Rough figures, taken from calculations and perturbed at random

- monoclinic HfO2 (P21/c), C on O's site next to Sn on Hf's site: approximate DFT-HSE06 (remark: some electrons of C_O–Sn_Hf(-4) may be the host's own) E(−2/−4) - E_VBM 5.98 eV
- 4H-silicon carbide, C–O complex (C_i–O_i): approximate DFT-HSE06 E(+2/+1) - E_VBM 1.24 eV